crystal	symmetry	method	remark	result
a-Zn-Mg-O (cation ratio Zn:Mg = 63:37)	-	ML-r2SCAN with HSE06's shift	a learned potential made the glass; this method failed a lab check	n at 633 nm 1.921
V2Si9SbS6	I4/mmm	ML-r2SCAN+rVV10	-	reflectance at 650 nm 39.9 %
PdFeY2O6	R3	ML-r2SCAN+U	-	energetic preference for ferromagnetism over the lowest-lying alternative ordering -37 meV per magnetic atom
Ga8Ca3La	R3m	ML-r2SCAN meta-GGA	-	elastic modulus c11 112 GPa
AlCuV2	I4/mmm	ML-r2SCAN meta-GGA	-	E 166 GPa
SnZnMnF6	I422	ML-r2SCAN+U	-	energetic preference for ferromagnetism over the lowest-lying alternative ordering -1 meV per magnetic atom
MgPaS8Te2	C2/m	ML-r2SCAN+rVV10 shifted to the HSE06 gap	-	optical absorption edge at 10 μm⁻¹ (direct transitions only) 1.91 eV
K2LiAlN2	Ibam	ML-r2SCAN shifted to the HSE06 gap	-	α_dir(589 nm) 0.0 per μm